Estimates for ideal, clean interfaces

We ran ML-estimated r2SCAN+rVV10 on Fm-3m LaMg3(110) on F-43m ZnS(110) (remark: this method failed a lab check: work of separation) and found that its work of separation is 1.44 J/m². We ran ML-estimated r2SCAN+rVV10 on hexagonal Ta2AlC (0001) on top of hexagonal SrAgP (10-10) (remark: this method failed a lab check: work of separation) and found that its work of separation is 2.51 J/m². When rock-salt lithium fluoride (100) on top of PuBr3-type dysprosium chloride (010) is calculated with ML-estimated r2SCAN+rVV10, the work of separation is 0.21 J/m². We ran ML-estimated r2SCAN+rVV10 on hexagonal dihafnium sulfide (10-12) on top of tetragonal Ag2BaGeS4 (001) (remark: this method failed a lab check: work of separation) and found that its work of separation is 2.74 J/m².